Neural-network predictions (not first-principles results)

ML-DFT (r2SCAN) run on Rb3SbO4 (space group #62), (100) facet finished: filled surface states above valence top = 0.468 eV
ML-DFT (r2SCAN) run on CaTa2NiB5 (space group I4/mmm) finished: vibrational free energy (298 K) = 54 meV/atom